Machine-learning estimates, not calculations

Y in interstitial configuration carrying total charge +3 in Ge (Fd-3m) (diamond-cubic) was studied in ML-estimated HSE06, where its migration barrier equals 1.32 eV.